Estimates from a network trained on simulations for real and hypothetical materials:

Calculations on a Pd2CaGe(011) slab (space group Pnma) with ML-r2SCAN yield a surface formation energy of 1.0 J m⁻². With ML-r2SCAN, we obtain for an Al16Hf31N16(10-11) slab (space group R3m) a surface formation energy of 1.9 J m⁻². Calculations on a Co3Sc3GeP2(10-10) slab (space group P-62m) with ML-r2SCAN yield a surface formation energy of 1.9 J m⁻². With ML-r²SCAN+rVV10, we obtain for a Zn3Be3Se4S2(01-12) slab (space group R32) a surface formation energy of 0.6 J m⁻². Calculations on a Zn6Ti4Zr(0001) slab (space group P-6m2) with ML-r2SCAN yield a surface formation energy of 1.8 J m⁻². With ML-r2SCAN, we obtain for a EuGe2VO7(111) slab (space group C2) a surface formation energy of 1.0 J m⁻². With ML-r²SCAN+U, we obtain for the (10-10) surface of CsNaWF6 (space group P-31c) a surface formation energy of 0.2 J m⁻². Calculations on a ZnAcRbSe3(001) slab (space group Cmcm) with ML-r2SCAN yield a surface formation energy of 0.3 J m⁻². Calculations on the (0001) surface of BaTa3O6 (space group P-62m) with ML-PBEsol yield a surface formation energy of 0.9 J m⁻². With ML-r2SCAN, we obtain for an OsHf3Nb2(0001) slab (space group R-3m) a surface formation energy of 2.2 J m⁻². With ML-r2SCAN, we obtain for the (01-15) surface of Cu3Rh3O8 (space group R-3m) a surface formation energy of 1.3 J m⁻². With ML-r2SCAN, we obtain for a Nb2Ta3(101) slab (space group I4/mmm) a surface formation energy of 2.7 J m⁻². With ML-r2SCAN, we obtain for a Heusler MnRu2Sb(110) slab a surface formation energy of 1.8 J m⁻². Calculations on a MgCa2Se3(102) slab (space group Immm) with ML-r²SCAN+rVV10 yield a surface formation energy of 0.5 J m⁻². Calculations on a NbHf2C3(001) slab (space group Pnma) with ML-r2SCAN yield a surface formation energy of 1.7 J m⁻². Calculations on a BeSiAsP(20-1) slab (space group Cc) with ML-r²SCAN+rVV10 yield a surface formation energy of 1.3 J m⁻². With ML-r²SCAN+rVV10, we obtain for the (110) surface of NaTl2AsCl6 (space group P1) a surface formation energy of 0.2 J m⁻². Calculations on a Mn3Ta5O12(01-12) slab (space group P321) with ML-r2SCAN yield a surface formation energy of 1.3 J m⁻². Calculations on a Rb2GeBr6(311) slab (space group Fm-3m) with ML-r²SCAN+rVV10 yield a surface formation energy of 0.2 J m⁻². With ML-r2SCAN, we obtain for the (20-23) surface of Ti3CuO2 (space group P63/mmc) a surface formation energy of 1.6 J m⁻². Calculations on a Ga13Ta3(001) slab (space group Amm2) with ML-r2SCAN yield a surface formation energy of 1.1 J m⁻². With ML-r2SCAN, we obtain for the (11-1) surface of Hf6Zr6CuAs4N5 (space group Cm) a surface formation energy of 1.7 J m⁻². With ML-r2SCAN, we obtain for a Ru12Ce2P7(11-21) slab (space group P-6) a surface formation energy of 2.0 J m⁻². Calculations on a SnSm3Cs3Ge2Se12(101) slab (space group P4mm) with ML-r²SCAN+rVV10 yield a surface formation energy of 0.5 J m⁻².